compound & symmetry & case & method & remark & result \\
\hline
GaLa$_9$Tl$_2$ & C2/m & - & ML-r2SCAN meta-GGA & - & intraband plasma frequency 2.4 eV \\
N$_4$TaTi$_4$ & I4/m & (001) facet & an ML model of the study of adsorption in HSE06+D4 (starting from r2SCAN's structures) & - & adsorption energy ΔE_O calculated with HSE06+D4 -2.2 eV \\
CaO$_4$Pt & I4$_1$md & - & ML-r2SCAN meta-GGA & - & bulk modulus K 126 GPa \\
C & P6$_3$/mmc & dilute As dopant & ML-r2SCAN+rVV10 & - & solution energy relative to the elemental solute 6.1 eV \\
Ba$_{16}$OTe$_{15}$ & R3m & - & ML-r2SCAN+rVV10 & - & formation energy from the elements -2.1 eV atom⁻¹ \\
Sr2ZnS3 & Pnma & neutral Zn vacancy, Zn-rich & ML-r2SCAN meta-GGA & - & formation enthalpy 3.6 eV \\
Ge$_{0.39}$As$_{0.25}$Sb$_{0.36}$ glass & - & - & an ML model of a learned potential & - & mass density 5.4 g/cm³ \\
monolayer HfS2 on Hf(10-10) & - & - & ML-r2SCAN+rVV10 with HSE06 band edges & this method failed a lab check & Schottky barrier height for electrons 0.5 eV \\
MgMoO$_6$Sn$_2$ & C2/c & - & ML-r2SCAN meta-GGA & - & estimated electronic band gap 0.7 eV \\
interface between SiAl and a-SiO$_2$ & - & - & ML-r2SCAN meta-GGA & a learned potential made the glass; this method failed a lab check & effective workfunction Φ$_{eff}$ 4.0 eV \\
Nb$_2$O$_5$(100) with a Cu$_2$O(111) overlayer & - & - & ML-r2SCAN+rVV10 with HSE06 band edges & - & valence band offset of Cu$_2$O with respect to Nb$_2$O$_5$ 2.8 eV \\
BiGaZn2CaSb2 & I4/mmm, No. 139 & - & ML-r2SCAN+rVV10 & - & formation energy from the elements -0.3 eV atom⁻¹ \\
Cs$_2$O$_4$SiZn & Cmc2$_1$ & (010) facet & ML-r2SCAN meta-GGA & - & valence band maximum below the vacuum level 3.3 eV \\
In$_{0.375}$Ga$_{0.625}$As/In$_{0.5}$Al$_{0.375}$Ga$_{0.125}$As heterojunction grown on In$_{0.375}$Ga$_{0.625}$As(001) & - & - & ML-HSE06+SOC & this method failed a lab check & conduction band offset of In$_{0.5}$Al$_{0.375}$Ga$_{0.125}$As with respect to In$_{0.375}$Ga$_{0.625}$As 0.3 eV \\
Ni(111)/lithium niobate-structured LiTaO$_3$(11−20) & - & - & ML-r2SCAN+rVV10 with HSE06 band edges & - & Schottky barrier height for electrons 1.6 eV \\
amorphous B49Fe32Nb9P10 & - & - & ML-r2SCAN meta-GGA & a learned potential made the glass; the modulus is about 15% above a fully relaxed glass's & elastic modulus (E) 218 GPa \\
Os6SrBr11 & P-1 & - & ML-HSE06 hybrid DFT & - & estimated electronic band gap 1.1 eV \\
Al$_{0.61}$Si$_{0.19}$Ta$_{0.16}$Ti$_{0.04}$O$_{1.775}$ glass & - & - & ML-r2SCAN meta-GGA & a learned potential made the glass & energy of formation -3.1 eV atom⁻¹ \\
Cl$_7$Mo$_3$Se & P3m1 & - & ML-r2SCAN+U & - & effective mass of electrons 2.1 m_0 \\
BaTe$_2$(101) with a SnSe(100) [Pnma] overlayer & - & - & ML-r2SCAN+rVV10 with HSE06 band edges & - & valence band offset of SnSe with respect to BaTe$_2$ -0.2 eV \\
In$_2$SeTe$_2$ & Cc & - & ML-r2SCAN+rVV10 & - & elastic shear modulus 13 GPa \\
Pt(001)/ilmenite-structured MgTiO$_3$(10−14) & - & - & ML-r2SCAN+rVV10 with HSE06 band edges & - & Schottky barrier height for electrons 1.9 eV \\
TiAl(101)/orthorhombic perovskite-structured LaInO$_3$(100) & - & - & ML-r2SCAN+rVV10 with HSE06 band edges & - & Schottky barrier height for electrons 0.7 eV \\
Bi$_2$O$_6$SrZr & R3 & - & ML-HSE06 hybrid DFT & - & ε$_{inf}$ 4.7 \\